A fitted model's guesses for materials that may not exist (not first-principles results).

| Crystal | Symmetry | System | Method | Result |
|---|---|---|---|---|
| tetragonal Ti2TaPtSb2 | I-42d | temperature: 300 K | ML-r2SCAN meta-GGA | lattice thermal conductivity at a grain size of 100 nm 5 W m⁻¹ K⁻¹ |
| orthorhombic AcAl2N3 | Cmc2_1 | V_N[0] | ML-r2SCAN meta-GGA | total magnetic moment difference (cell with one vacancy minus perfect cell) 0.91 μ_B |